Surrogate-model predictions

When the NbGe<sub>2</sub>(0001)/Bi<sub>2</sub>Te<sub>2</sub>S(0001) interface is calculated with estimated r²SCAN+rVV10 (remark: this method failed a lab check: work of separation), the ideal work of separation is 0.85 J m⁻².
We ran estimated r²SCAN+rVV10 on the hexagonal Co(10-10)/CuSe<sub>2</sub>(001) interface and found that its ideal work of separation is 2.62 J m⁻².
We ran estimated r²SCAN+rVV10 on the CoB(210)/HfIr<sub>3</sub>(100) interface and found that its ideal work of separation is 5.48 J m⁻².
We ran estimated r²SCAN+rVV10 on the Zr<sub>9</sub>S<sub>2</sub>(001)/In(110) interface and found that its ideal work of separation is 2.82 J m⁻².
When the Ag<sub>3</sub>Sn(100)/CsBr(110) interface is calculated with estimated r²SCAN+rVV10 (remark: this method failed a lab check: work of separation), the ideal work of separation is 0.35 J m⁻².
We ran estimated r²SCAN+rVV10 on I4/mmm TiGa3(112) on P4/mmm TaRu(111) and found that its ideal work of separation is 3.85 J m⁻².
When the NbSi<sub>2</sub>(0001)/CeO<sub>2</sub>(111) interface is calculated with estimated r²SCAN+rVV10 (remark: this method failed a lab check: work of separation), the ideal work of separation is 1.94 J m⁻².
We ran estimated r²SCAN+rVV10 on the Ni<sub>3</sub>Ge(110)/ScNbO<sub>4</sub>(010) interface (remark: this method failed a lab check: work of separation) and found that its ideal work of separation is 1.6 J m⁻².
When the TiH<sub>2</sub>(101)/TlAsS<sub>2</sub>(001) interface is calculated with estimated r²SCAN+rVV10 (remark: this method failed a lab check: work of separation), the ideal work of separation is 0.8 J m⁻².
We ran estimated r²SCAN+rVV10 on P63/mmc Ti2GaN(0001) on Fd-3m LaRu2(100) and found that its ideal work of separation is 4.09 J m⁻².
When the HfSi<sub>2</sub>(021)/SiGe(110) interface is calculated with estimated r²SCAN+rVV10 (remark: this method failed a lab check: work of separation), the ideal work of separation is 1.95 J m⁻².
When the GaAs(110)/Bi<sub>2</sub>O<sub>2</sub>Te(103) interface is calculated with estimated r²SCAN+rVV10, the ideal work of separation is 0.66 J m⁻².